SnBiO(AsO4) in C2/m was studied in ML-r²SCAN shifted to the HSE06 gap, where its direct absorption onset at α = 10 μm⁻¹ equals 4.11 eV.
PdZr3S8 in I-42m was studied in ML-r²SCAN+rVV10 shifted to the HSE06 gap, where its direct absorption onset at α = 10 μm⁻¹ equals 1.48 eV.
Ag2TiBr2Cl4 in C2/m was studied in ML-r²SCAN+rVV10 shifted to the HSE06 gap, where its direct absorption onset at α = 10 μm⁻¹ equals 2.51 eV.
SrWSeN2 in Pmc2_1 was studied in ML-r²SCAN shifted to the HSE06 gap, where its direct absorption onset at α = 10 μm⁻¹ equals 2.41 eV.
Within ML-r²SCAN shifted to the HSE06 gap, C12H11BrN2O in P-1 is found to have a direct absorption onset at α = 10 μm⁻¹ of 4.16 eV.
Within ML-r²SCAN shifted to the HSE06 gap, SrAlIO6 in P312 is found to have a direct absorption onset at α = 10 μm⁻¹ of 5.80 eV.
Within ML-r²SCAN+rVV10 shifted to the HSE06 gap, BiPaO5 in P1 is found to have a direct absorption onset at α = 10 μm⁻¹ of 3.31 eV.
C6H10Cl2Se2 in P-1 was studied in ML-r²SCAN+rVV10 shifted to the HSE06 gap, where its direct absorption onset at α = 10 μm⁻¹ equals 4.50 eV.
Within ML-r²SCAN+rVV10 shifted to the HSE06 gap, B16H16BeN2O3 in P-1 is found to have a direct absorption onset at α = 10 μm⁻¹ of 5.59 eV.
Ti5H6N2O4 in C2/c was studied in ML-r²SCAN+rVV10 shifted to the HSE06 gap, where its direct absorption onset at α = 10 μm⁻¹ equals 2.44 eV.
FrK2CeF6 in R3 was studied in ML-r²SCAN+U shifted to the HSE06 gap, where its direct absorption onset at α = 10 μm⁻¹ equals 8.08 eV.
C6H6N10O10 in P2_1/c was studied in ML-r²SCAN+rVV10 shifted to the HSE06 gap, where its direct absorption onset at α = 10 μm⁻¹ equals 3.96 eV.
Within ML-r²SCAN+rVV10 shifted to the HSE06 gap, Cs2LiAs in P6_3/mmc is found to have a direct absorption onset at α = 10 μm⁻¹ of 2.07 eV.
CsK2Ge2Cl7 in C2/m was studied in ML-r²SCAN+rVV10 shifted to the HSE06 gap, where its direct absorption onset at α = 10 μm⁻¹ equals 3.16 eV.
Within ML-r²SCAN shifted to the HSE06 gap, Sr2CdCrN4 in Pmmn is found to have a direct absorption onset at α = 10 μm⁻¹ of 2.67 eV.
Rb2SrU2S7 in I4/mmm was studied in ML-r²SCAN+rVV10 shifted to the HSE06 gap, where its direct absorption onset at α = 10 μm⁻¹ equals 2.55 eV.